BaLa2Sb2 in I4/mmm, #139, (112) surface plane
functional: ML-r2SCAN+rVV10
surface formation energy: 0.71 J/m^2

Ni2Pt3Ga2 in Cmmm, #65, (100) surface plane
functional: ML-r2SCAN meta-GGA
surface formation energy: 1.67 J/m^2

NaTiO(TaO4) in P21/c, #14, (100) surface plane
functional: ML-r2SCAN+rVV10
surface formation energy: 1.03 J/m^2

Sr3Pd8In in R3m, #160, (10-14) surface plane
functional: ML-r2SCAN meta-GGA
surface formation energy: 1.07 J/m^2